crystal	space group	system	theory	remark	result
amorphous Mg0.5Al0.44Ti0.06O1.28	-	-	ML-DFT (r2SCAN)	a learned potential made the glass	predicted bandgap energy with band tails included 3.49 eV
Sb4VO5	P4/mmm	-	ML-DFT (PBEsol)	-	bulk modulus K 96 GPa
Ti2Rh3	P4/nmm	(001) slab	ML-DFT (r2SCAN)	-	work function Φ 4.30 eV
Sr6YRh(BO3)6	R-3	-	ML-DFT (r2SCAN)	without LO-TO splitting	highest phonon wavenumber at q = 0 (without LO–TO splitting) 1362 cm⁻¹
amorphous Ge0.17Sb0.22Te0.54S0.07	-	-	ML-r2SCAN+D3	a learned potential made the glass	predicted E_g (without band tails) 1.03 eV
W(110) on a molybdenum disilicide-structured WSi2(001) substrate	-	-	ML-r2SCAN+rVV10	this method failed a lab check	work of separation (WoS) 4.87 J m⁻²
Ca6Ga4Sb8Te3As	C2/c	-	ML-r2SCAN and r2SCAN+rVV10	-	electronic contribution to the dielectric constant 13.2
Cu2HfSe3	Cc	-	ML-DFT (r2SCAN)	-	modulus of elasticity in shear 23.9 GPa
Ga0.4375In0.5625As–ZnTe0.6875S0.3125 heterointerface (substrate: InP(110))	-	-	ML-HSE06 + spin-orbit coupling	this method failed a lab check	valence-band offset (In0.5625Ga0.4375As minus ZnS0.3125Te0.6875) 0.31 eV
Fe2NbTe3	P21/m	neutral missing tellurium atom, tellurium-rich environment	ML-r2SCAN+rVV10	-	formation energy 2.41 eV
CaLa3Hf2Si2GeAu3	F-43m	-	ML-DFT (r2SCAN)	-	modulus of elasticity in shear 31.5 GPa
Ta3Al	P42/n	(110) slab	ML-r2SCAN+rVV10	-	work function Φ 4.13 eV
Au2Ga2OS3	C2	substitutional osmium on the gold site, in the growth environment that most promotes this defect	ML-r2SCAN with HSE06 band edges	further charges may be stable	defect formation energy E^f for a mid-gap Fermi level 3.91 eV
TaFe2B	P1	(1-10) surface	ML-DFT (r2SCAN)	-	work function Φ 4.44 eV
BaRaY4In2N2	Immm	-	ML-DFT (r2SCAN)	-	modulus of elasticity in shear 32.5 GPa
Ge6W8Mo3As6Te6Se2S14	P3	-	ML-hybrid DFT (HSE06)	-	predicted E_g 0.84 eV